Estimated by a model fitted to DFT

## BaPbO₃ (100) (Imma) covered by Y₅Ge₃ (10-10) (P6₃/mcm)
ML-r2SCAN+rVV10 results
remark: this method failed a lab check: work of separation
interfacial work of separation: 5.78 J m-2